These calculated values have been blurred a little, so none is exact

1. monoclinic ZrO2 (P21/c), Hf on Zr's site next to interstitial F: approximate DFT-HSE06 (remark: Hf_Zr–F_i can rearrange into a lower defect) (0/−) charge transition level above the VBM 1.49 eV